# ML estimates for possibly hypothetical materials (not simulated directly)

compound	space group	case	method	remark	result
Ta2Mn10Nb8Si4Ir5	P4/mmm, tetragonal	(104) surface	ML-RPBE	-	DFT-RPBE adsorption energy E_ads of H -0.83 eV
Ba3Li2CuBi3	I222	-	ML-r2SCAN+rVV10	-	CBM effective mass 0.57 m0
Ge0.3125Si0.6875/Ge0.375Si0.625 heterostructure grown on Si(001)	-	-	ML-HSE06 + spin-orbit coupling	this method failed a lab check	ΔE_c (second layer relative to the first layer) 0.03 eV
Cu3S	Pm-3m, cubic	interstitial Cu diffusion, ion charge: 1, path: the easiest	ML-HSE06 on a learned potential's paths	-	E_m 0.20 eV
K2TlCuCl5	P4/mmm, tetragonal	-	ML-r2SCAN+rVV10	-	E_form -1.53 eV per atom
LaFeN2	P3121, trigonal	Vac_Fe migration, ion charge: 3, path: the easiest	ML-HSE06 on a learned potential's paths	-	E_m 2.20 eV
Bi3O4F	P2/c, monoclinic	-	ML-DFT-r2SCAN	-	electronic contribution to the dielectric constant 4.81
1L α-In2Se3 (tetrahedral In down) on a CoSi2(111) electrode	-	-	ML-r2SCAN+rVV10	-	work of adhesion W_adh for rigid separation 0.31 J/m²
a-Ga–Ge–Se (32 at.% Ga, 26 at.% Ge and 42 at.% Se)	-	-	ML-r2SCAN+rVV10	a learned potential made the glass	formation energy relative to the pure elements -0.33 eV per atom
Ta3GaSbTeSe	Cmmm, orthorhombic	(001) surface	ML-RPBE	-	DFT-RPBE adsorption energy E_ads of H 0.02 eV
Hg8Cd15TcTe16Rh8	P1, triclinic	-	ML-r2SCAN+rVV10	-	E_form -0.24 eV per atom
Sn(SCBr)F	Pnma, orthorhombic	(011) surface, from the bulk band edges	ML-r2SCAN+rVV10	-	ionisation energy 6.01 eV
K3SbO4	P-421c, tetragonal	-	ML-DFT-r2SCAN	-	static dielectric constant ε_0 7.4
GeSe	Pnma	Pt on Ge's site, in the growth that favours it most	ML-r2SCAN+rVV10 with HSE06 band edges	further charges may be stable	defect formation energy at mid-gap 1.46 eV
ScTa6Ge	P-1, triclinic	-	ML-DFT-r2SCAN	-	E_form -0.12 eV per atom
Li11MgSi2SbP6	Cc, monoclinic	T/K = 300	ML-r2SCAN+rVV10	-	lattice contribution to thermal conductivity in the isotopically pure limit 1.84 W/mK
Ca6Zn16N	Im-3m	-	ML-DFT-HSE06	-	estimated E_g 0.00 eV
SrMoO4	I41/a	N on O's site	ML-DFT-HSE06	further charges may be stable	trap level E_t − E_v (0/1-) 2.45 eV
SrCl2(111)/RuGa2(001) stack, coincidence cell 2	-	-	ML-r2SCAN+rVV10	this method failed a lab check	ideal work of separation 0.47 J/m²
Fe9BeAl17	I4mm, tetragonal	-	ML-DFT-r2SCAN	-	shear modulus G 97 GPa
Er5AgS8	P-1	-	ML-r2SCAN+rVV10	-	hole effective mass 1.13 m0
Rb2Mn3S4	P2/c	-	ML-DFT-HSE06	-	estimated E_g 3.35 eV
β-Al0.5Ga1.5O3/β-Al1.25Ga0.75O3 on β-Al2O3(001)	-	-	an ML model of a dielectric-dependent hybrid + spin-orbit coupling	this method failed a lab check	ΔE_c (second layer relative to the first layer) 0.81 eV
I-4 ZnIn2Se4(100) on R-3m CuInO2(01-12)	-	-	ML-r2SCAN+rVV10 with HSE06 band edges	-	ΔE_v (film relative to the substrate) -0.73 eV